## orthorhombic Pd5Cr [Cmmm]
ML-r²SCAN results
predicted band gap: 0.00 eV

## rhombohedral GaPCl [R-3m]
ML-r2SCAN+rVV10 results
predicted band gap: 1.43 eV

## Sc6Ti6Tl4Cu2N3 [P3m1]
ML-r²SCAN results
predicted band gap: 0.00 eV

## tetragonal ZnPt2Cr [I4/mmm]
ML-r²SCAN results
predicted band gap: 0.00 eV

## monoclinic SnGa2ZnAs4 [Cc]
ML-r2SCAN+rVV10 results
predicted band gap: 0.60 eV

## Y6InBi2C3 [Pmmm]
ML-r²SCAN results
predicted band gap: 0.00 eV

## tetragonal ZnLiRbO2 [I-4m2]
ML-r²SCAN results
predicted band gap: 2.99 eV

## monoclinic CdRbCsSiSe4 [C2/c]
ML-r2SCAN+rVV10 results
predicted band gap: 2.57 eV

## SnSb2 [I41/amd]
ML-r2SCAN+rVV10 results
predicted band gap: 0.00 eV

## Hf3B2N2 [P63/mmc]
ML-r²SCAN results
predicted band gap: 0.00 eV

## cubic GaSc2La4Ge [F-43m]
ML-r²SCAN results
predicted band gap: 0.00 eV

## Sr3Sc2UO9 [P-3m1]
ML-r²SCAN results
predicted band gap: 2.07 eV